Output of a DFT surrogate for possibly hypothetical materials (not simulated directly)

Crystal, Functional, Remark, Hole Schottky barrier [eV]
P6222 NbGe2(0001) deposited on Pbam Ca2SnO4(010), ML-r²SCAN+rVV10 with HSE06 band edges, this method failed a lab check, 3.31
Pm-3m PdCu3(100) on Fm-3m LiF(100), ML-r²SCAN+rVV10 with HSE06 band edges, this method failed a lab check, 5.70
"I4/m Ti5Te4(100) on P4/nmm LaCuOS(102), fit 3", ML-r²SCAN+rVV10 with HSE06 band edges, this method failed a lab check, 1.36
Pnnm Pd2B(101) deposited on P42/nmc Zn3P2(101), ML-r²SCAN+rVV10 with HSE06 band edges, this method failed a lab check, 0.34
Fm-3m ZrN(100) on R-3m TlBiTe2(0001), ML-r²SCAN+rVV10 with HSE06 band edges, this method failed a lab check, 0.95
C2/m Pt3Si(10-1) deposited on F-43m AlAs(110), ML-r²SCAN+rVV10 with HSE06 band edges, this method failed a lab check, 1.06
"Pm-3m YPt3(100) on F-43m GaAs(110), fit 2", ML-r²SCAN+rVV10 with HSE06 band edges, this method failed a lab check, 0.57
P6322 Ni3N(0001) deposited on Pnnm OsSb2(010), ML-r²SCAN+rVV10 with HSE06 band edges, this method failed a lab check, 0.84
Pm-3m NiAl(110) deposited on R-3m RbLaO2(10-14), ML-r²SCAN+rVV10 with HSE06 band edges, this method failed a lab check, 2.68
P41212 Ti5Si4(101) on R-3m MgCN2(01-12), ML-r²SCAN+rVV10 with HSE06 band edges, this method failed a lab check, 2.97
Pm-3m Ni3Ge(110) on Fm-3m LiCl(100), ML-r²SCAN+rVV10 with HSE06 band edges, this method failed a lab check, 4.47
Pm-3m CuAu3(110) deposited on R-3m TlSbTe2(0001), ML-r²SCAN+rVV10 with HSE06 band edges, this method failed a lab check, 0.14
Fm-3m NbN(100) on C2/m BaBiO3(010), ML-r²SCAN+rVV10 with HSE06 band edges, this method failed a lab check, 0.77
Fm-3m TaN(100) deposited on P21/c ZrO2(110), ML-r²SCAN+rVV10 with HSE06 band edges, this method failed a lab check, 4.35
P-3m1 TiSe2(0001) on Imma MgB7(011), ML-r²SCAN+rVV10 with HSE06 band edges, this method failed a lab check, 0.98
P-62m Pd2Si(0001) deposited on I-42d CuAlS2(101), ML-r²SCAN+rVV10 with HSE06 band edges, this method failed a lab check, 1.24